Machine-learning estimates, not calculations

the yttrium (0001)/zinc metatitanate (101̄4) (ilmenite structure) interface was studied in ML-r2SCAN+rVV10 (remark: this method failed a lab check: a work of adhesion's change between two substrates), where its reversible work per unit area to separate the interface into two free surfaces equals 3 J/m^2.
a film of antiperovskite Ti₃InN (100) on tetragonal MnIr (110) was studied in ML-r2SCAN+rVV10, where its work per unit area to separate the interface into two free surfaces equals 4.2 J/m^2.
Within ML-r2SCAN+rVV10, a film of L12 CuAu₃ (111) on cubic LaPt₂ (111) is found to have a work per unit area to separate the interface into two free surfaces of 2.8 J/m^2.
Within ML-r2SCAN+rVV10, a film of Cu3Au-type PaIr₃ (110) on rhombohedral KSmS₂ (101̄4) (remark: this method failed a lab check: work of separation) is found to have a work per unit area to separate the interface into two free surfaces of 1.8 J/m^2.
the aluminum (111)/magnesium tungstate (010) (wolframite structure) interface was studied in ML-r2SCAN+rVV10 (remark: this method failed a lab check: a work of adhesion's change between two substrates), where its reversible work per unit area to separate the interface into two free surfaces equals 0.6 J/m^2.
Within ML-r2SCAN+rVV10, Pm-3m NdZn(100) on Fm-3m Be2C(111) (remark: this method failed a lab check: work of separation) is found to have a work per unit area to separate the interface into two free surfaces of 1.4 J/m^2.
Within ML-r2SCAN+rVV10, a film of fcc silver (100) on cubic lithium antimonide (110) (remark: this method failed a lab check: work of separation) is found to have a work per unit area to separate the interface into two free surfaces of 1.3 J/m^2.
the CuAu (101)/calcium titanate (100) (orthorhombic perovskite structure) interface was studied in ML-r2SCAN+rVV10 (remark: this method failed a lab check: a work of adhesion's change between two substrates), where its reversible work per unit area to separate the interface into two free surfaces equals 0.7 J/m^2.